crystalline Tc in contact with ZrO₂ was studied in ML-r2SCAN (remark: a learned potential made the glass; this method failed a lab check), where its effective work function equals 4.24 eV.

InP(110) with a ZrCo₂ overlayer was studied in ML-r2SCAN with HSE06 band edges (remark: this method failed a lab check), where its electron Schottky barrier equals 0.23 eV.

crystalline Ti₃In in contact with ZrO₂ was studied in ML-r2SCAN (remark: a learned potential made the glass), where its ideal work of separation with unrelaxed surfaces equals 3.95 J/m^2.

orthorhombic CoAuO₄ (space group Pmc2₁) was studied in ML-r2SCAN+U+rVV10 and HSE06, where its static dielectric constant ε_0 equals 10.6.